{"formula": "a-Al0.65Ti0.16Mg0.13La0.06O1.52", "xc": "ML-DFT (r2SCAN)", "remark": "a learned potential made the glass", "static relative permittivity ε_r": 12.1}
{"formula": "amorphous hafnium silicon calcium oxynitride (Hf0.53Si0.33Ca0.14O0.744N0.744)", "xc": "ML-DFT (r2SCAN)", "remark": "a learned potential made the glass", "static relative permittivity ε_r": 16.4}
{"formula": "a-H0.46Y0.37Ti0.17 (1.779 g/cm3)", "xc": "ML-DFT (r2SCAN)", "remark": "a learned potential made the glass", "static relative permittivity ε_r": 14.1}
{"formula": "amorphous aluminum lanthanum oxynitride (Al0.79La0.21O0.435N0.71)", "xc": "ML-DFT (r2SCAN)", "remark": "a learned potential made the glass", "static relative permittivity ε_r": 14.2}
{"formula": "amorphous silicon barium hafnium oxynitride (Si0.57Ba0.32Hf0.11O0.532N0.765)", "xc": "ML-DFT (r2SCAN)", "remark": "a learned potential made the glass", "static relative permittivity ε_r": 12.2}
{"formula": "amorphous silicon yttrium magnesium oxynitride (Si0.38Y0.35Mg0.27O0.622N0.622)", "xc": "ML-DFT (r2SCAN)", "remark": "a learned potential made the glass", "static relative permittivity ε_r": 13.9}
{"formula": "a-Ti0.55Nb0.24B0.13Mg0.08O1.98", "xc": "ML-DFT (r2SCAN)", "remark": "a learned potential made the glass", "static relative permittivity ε_r": 23.2}
{"formula": "amorphous Zn40Ba34Si16Ca10 oxide", "xc": "ML-DFT (r2SCAN)", "remark": "a learned potential made the glass", "static relative permittivity ε_r": 12.9}